| Compound | Symmetry | Case | Method | Remark | Ionisation energy [eV] |
|---|---|---|---|---|---|
| CuSiO$_3$(010) slab | P2/c | from the bulk band edges | ML-r2SCAN | - | 6.92 |
| NaBTeO5 | C2/c | (001) surface, from the bulk band edges | ML-HSE06 | - | 7.90 |
| In3GaP4 | P-43m | (210) surface, from the bulk band edges | ML-HSE06 | - | 5.26 |
| PrTeF(101) slab | P4/nmm | from the bulk band edges | ML-HSE06 | 4f levels left out | 5.39 |
| Nb$_2$CaO$_6$(001) slab | C222$_1$ | from the bulk band edges | ML-HSE06 | - | 7.88 |
| Cr$_2$Ga$_2$Bi$_2$O$_9$(001) slab | Pbam | from the bulk band edges | ML-r2SCAN+U | - | 4.62 |
| Mn$_2$SiO$_4$(10-1) slab | P2$_1$/c | from the bulk band edges | ML-HSE06 | - | 6.41 |
| V$_2$ScYO$_8$(3-12) slab | P1 | from the bulk band edges | ML-r2SCAN | - | 7.88 |